| Crystal | Symmetry | Case | Method | Ionization potential [eV] |
|---|---|---|---|---|
| Ca$_2$Mg$_2$Hf$_3$ZrO$_{12}$ | P4$_1$ | (100) slab | ML-r²SCAN | 5.16 |
| Li2PbSiSe3S | Cm | (001) surface | ML-r²SCAN | 5.14 |
| lanthanum orthoantimonate | P2$_1$/c | (101) slab | ML-r²SCAN | 6.76 |
| LiGaCSe2 | Cm | (010) surface | ML-r2SCAN+rVV10 | 5.35 |
| ZnIn2Se4 | Fd-3m | (111) surface | ML-GGA-PBEsol | 5.40 |
| YPSe$_3$ | P-1 | (010) slab | ML-r2SCAN+rVV10 | 5.93 |
| cubic perovskite strontium metasilicate | - | (211) slab | ML-r2SCAN+rVV10 | 6.21 |
| Ba$_2$CaMoO$_6$ | P2$_1$/c | (11-2) slab | ML-r2SCAN+rVV10 | 5.38 |
| dicalcium manganate | Cmc2$_1$ | (110) slab | ML-r2SCAN+rVV10 | 5.13 |
| Ca4(O2)F6 | Cmmm | (021) surface | ML-r2SCAN+rVV10 | 5.20 |
| PuZnPO | R-3m | (10-17) slab | ML-r²SCAN | 3.42 |
| CaSnB2S2O4 | P-1 | (10-1) surface | ML-r²SCAN | 6.02 |
| BaMgSbI | P4/nmm | (102) slab | ML-r²SCAN | 4.06 |
| Ga$_3$AsP$_2$ | Cmc2$_1$ | (110) slab | ML-r2SCAN+rVV10 | 5.46 |
| PbCd5O4(BO3)2 | Pnma | (011) surface | ML-r²SCAN | 5.90 |
| zinc aluminate | Pnma | (011) slab | ML-r²SCAN | 6.85 |
| In3AsTe3 | Pmm2 | (120) surface | ML-r2SCAN+rVV10 | 5.32 |
| rubidium cadmium chloride | R-3 | (0001) slab | ML-r²SCAN | 6.45 |
| Cr$_3$Al$_8$RhO$_{18}$ | P2$_1$/m | (001) slab | ML-r²SCAN | 5.47 |
| C$_9$H$_9$NNaO$_7$PS | P-1 | (010) slab | ML-r²SCAN | 6.04 |
| AcAgOTe | P4/nmm | (102) slab | ML-r²SCAN | 3.85 |
| Al2GeSiTe6 | Cc | (110) surface | ML-r2SCAN+rVV10 | 5.36 |
| Ag2MgSiSe4 | Pmn21 | (011) surface | ML-r2SCAN+rVV10 | 5.57 |
| Li4Ac3Tc10O28 | P321 | (10-10) surface | ML-r²SCAN | 4.45 |